Estimates for ideal, clean interfaces

Compound	Method	Remark	Result
Ba2ZnSb2 (010) (Ibam) covered by SrZrN2 (10-14) (R-3m)	surrogate r²SCAN+rVV10	-	work of separation (WoS) 0.77 J/m2
Pnma TiSi(001) on I-42d CuAlS2(101)	surrogate r²SCAN+rVV10	this method failed a lab check: work of separation	work of separation (WoS) 1.45 J/m2
TiGe2 (010) (Fddd) covered by Pt (111) (Fm-3m)	surrogate r²SCAN+rVV10	-	work of separation (WoS) 3.77 J/m2
ScAlCO (01-12) (R-3m) covered by Cs2PtCl6 (100) (Fm-3m)	surrogate r²SCAN+rVV10	-	work of separation (WoS) 0.27 J/m2
Pm-3m NbO(100) on Pca21 PtGeSe(010)	surrogate r²SCAN+rVV10	this method failed a lab check: work of separation	work of separation (WoS) 2.58 J/m2
Pm-3m TlCl(100) on I-42m Ag2ZnSnS4(001)	surrogate r²SCAN+rVV10	-	work of separation (WoS) 0.51 J/m2
Tm (0001) (P63/mmc) covered by AlTi4N3 (0001) (P63/mmc)	surrogate r²SCAN+rVV10	-	work of separation (WoS) 3.29 J/m2
Co2Si (100) (Pnma) covered by Fe (110) (Im-3m)	surrogate r²SCAN+rVV10	-	work of separation (WoS) 4.58 J/m2
V3Ge (110) (Pm-3n) covered by YCo5 (10-10) (P6/mmm)	surrogate r²SCAN+rVV10	-	work of separation (WoS) 5.19 J/m2
RbAgO (101) (I4/mmm) covered by Hf (0001) (P63/mmc)	surrogate r²SCAN+rVV10	this method failed a lab check: work of separation	work of separation (WoS) 2.66 J/m2
Pnnm NiSb2(101) on F-43m ScPtSb(100)	surrogate r²SCAN+rVV10	this method failed a lab check: work of separation	work of separation (WoS) 1.76 J/m2
ErAuSn (110) (F-43m) covered by TaN (10-10) (P-6m2)	surrogate r²SCAN+rVV10	this method failed a lab check: work of separation	work of separation (WoS) 1.85 J/m2
MnO (100) (Fm-3m) covered by MgF2 (110) (P42/mnm)	surrogate r²SCAN+rVV10	-	work of separation (WoS) 0.87 J/m2
KHgF3 (110) (Pm-3m) covered by InSb (110) (F-43m)	surrogate r²SCAN+rVV10	-	work of separation (WoS) 1.24 J/m2
TaSb2 (10-1) (C2/m) covered by Al (110) (Fm-3m)	surrogate r²SCAN+rVV10	-	work of separation (WoS) 1.18 J/m2
Zn2PN3 (100) (Cmc21) covered by CoGe2 (201) (Cmce)	surrogate r²SCAN+rVV10	this method failed a lab check: work of separation	work of separation (WoS) 1.23 J/m2
LaRhO3 (001) (Pnma) covered by CuAlS2 (101) (I-42d)	surrogate r²SCAN+rVV10	-	work of separation (WoS) 2.04 J/m2
MgV2O6 (001) (C2/m) covered by Pt3Si (110) (C2/m)	surrogate r²SCAN+rVV10	this method failed a lab check: work of separation	work of separation (WoS) 0.94 J/m2
LaScO3 (100) (Pnma) covered by Y2BiO2 (103) (I4/mmm)	surrogate r²SCAN+rVV10	this method failed a lab check: work of separation	work of separation (WoS) 1.41 J/m2
ZrSi (001) (Cmcm) covered by Y4C5 (010) (Pbam)	surrogate r²SCAN+rVV10	-	work of separation (WoS) 2.65 J/m2
Fd-3m Si(100) on I4/mmm SrO2(001)	surrogate r²SCAN+rVV10	-	work of separation (WoS) 2.86 J/m2
Ti-terminated Ti2GaC (0001) covered by CuAu (101)	surrogate r²SCAN+rVV10	this method has passed no lab check, and failed one on pairs that react	interfacial cleavage energy 4.08 J/m2
Na3OCl (100) (Pm-3m) covered by CuTe (001) (Pmmn)	surrogate r²SCAN+rVV10	this method failed a lab check: work of separation	work of separation (WoS) 0.35 J/m2
TaSi2 (0001) (P6422) covered by PdTe (10-10) (P63/mmc)	surrogate r²SCAN+rVV10	-	work of separation (WoS) 2.21 J/m2